ML-r2SCAN gives hexagonal La₂Ga₄O₉ (P6₃/mcm) an estimated VBM–CBM gap of 3.5 eV.

ML-r2SCAN gives monoclinic Y₂Ag₂In₃ (C2/m) an estimated VBM–CBM gap of 0.0 eV.

ML-r2SCAN+rVV10 predicts that Al2Ga3Ag5Po10 (P3m1) has an estimated VBM–CBM gap of 0.0 eV.

ML-r2SCAN gives trigonal NaAgZrTe₃ (P-3) an estimated VBM–CBM gap of 0.4 eV.

ML-r2SCAN gives trigonal Zr₃C₃N (P-3m1) an estimated VBM–CBM gap of 0.0 eV.

ML-r2SCAN+U+rVV10 gives orthorhombic K₂AgMnCl₅ (Cmc2₁) an estimated VBM–CBM gap of 3.4 eV.

ML-r2SCAN+U gives orthorhombic KTl₃Ni₂F₁₀ (Pnma) an estimated VBM–CBM gap of 2.0 eV.

ML-r2SCAN predicts that triclinic Zn₄Sn₃MoP₁₆O₄₈ (P1) has an estimated VBM–CBM gap of 1.9 eV.